Estimates, from a fitted model

For each compound: ML-estimated formation enthalpy [eV/atom]; ML-estimated heat conductivity [W/(m K)]
Lu5 Sn3 -0.75 4.63
K$_{0.99}$Na$_{0.01}$N$_{3}$ 0.01 2.24
Cl2 I1 Tl1 -0.68 0.52
Ru2 Y1 -0.26 13.8
Ge3 O12 Tb3 Tl1 -2.64 2.28
Sr(AlH4)2 -0.24 3.96
Zr(SeO4)2 -1.56 3.37
Al2 F2 O4 Ti1 -3.51 6.4
Au1 Cl1 S1 -0.19 1.35
Cl2 Ir1 O1 -0.63 4.15
Ba4SiF12 -4.04 1.50
Cs2RbEuCl6 -2.38 0.92
Ag2 Hf1 Te3 -0.53 0.484
As4Os -0.25 8.1
Sn3 Zr7 -0.64 9.8
F16 Pb2 Pt3 -1.78 0.99
Mn3 S4 -0.85 2.29
Se1 Tb3 Te6 Tl5 -0.99 0.54
CaTe2 -1.22 1.66
Br2 Ca1 I2 Pb1 -1.38 0.422
As8B -0.01 3.88
GdFe$_{0.6}$Co$_{0.4}$O$_{2.968}$ -2.75 3.52
C2/m InCl3 -1.41 1.72
Cu1 Pb10 (P$\bar{1}$, no. 2) 0.01 16.6